Task: estimate the ML-r²SCAN result for the InFe/a-ZrO<sub>2</sub> interface (remark: a learned potential made the glass; this method failed a lab check).
Answer: effective work function 4.1 eV